Estimates from a network trained on simulations (not simulated directly)

Calculations on Cl on O's site in K2Pb(SO4)2 (R-3m) (in the growth that favours it most) with ML-r2SCAN with HSE06 band edges (remark: further charges may be stable) yield a midgap formation energy of 2.2 eV.
With ML-r2SCAN with HSE06 band edges, we obtain for the H-terminated diamond(110)–ZrMo2 interface (remark: this method failed a lab check) an n-type Schottky barrier of 4.4 eV.
With ML-HSE06, we obtain for K2Pt(SH)6 (P-3) a predicted energy band gap of 3.0 eV.
With ML-r2SCAN, we obtain for ScZn2Ir2 (Cmcm) a B0 of 174 GPa.
With ML-r2SCAN+rVV10, we obtain for the tetragonal TlCuMgCdS4(100) surface (I-4) an ionization potential (IP) of 5.5 eV.
With ML-r2SCAN and r2SCAN+rVV10, we obtain for Mg2CdZn2Te5 (I-4m2) a static dielectric constant ε0 of 9.
With ML-r2SCAN+rVV10 with HSE06 band edges, we obtain for NiAl(110) on LiTaO3(11−20) (lithium niobate structure) an n-type Schottky barrier of 1.1 eV.
With ML-r2SCAN+rVV10, we obtain for the ML MoSi2N4/Mo(110) interface an unrelaxed work of adhesion of 0.9 J/m².
Calculations on a-Zr0.42Hf0.36Si0.22O2 with ML-r2SCAN (remark: a learned potential made the glass) yield a total dielectric constant (electronic + ionic) of 16.
With ML-RPBE, we obtain for the rhombohedral MgNi9In2(11-26) surface (R-3m) a RPBE adsorption energy of H of -0.6 eV.
Calculations on a-Al0.69B0.19Si0.12O1.56 with ML-r2SCAN+rVV10 (remark: a learned potential made the glass) yield a gravimetric density of 2.8 g/cc.
Calculations on the monoclinic NaVO3(110) surface (Cm) (from the bulk band edges) with ML-HSE06 yield an ionization potential (IP) of 8.3 eV.
Calculations on the (33-1) surface of MgMn6O12 (Cc) (from the bulk band edges) with ML-r2SCAN yield an ionization potential (IP) of 6.4 eV.
Calculations on trigonal Cs2SrP2O7 (P3m1) with ML-r2SCAN yield a static dielectric constant ε0 of 7.
Calculations on the hexagonal Zn2Cu2MoAu7(10-12) surface (P6/mmm) with ML-r2SCAN yield a surface energy σ of 1.1 J/m².
Calculations on P-3m1 MgBe2N2(10-11) on Fm-3m NaCl(100) with ML-r2SCAN+rVV10 (remark: this method failed a lab check) yield a W_sep of 0.3 J/m².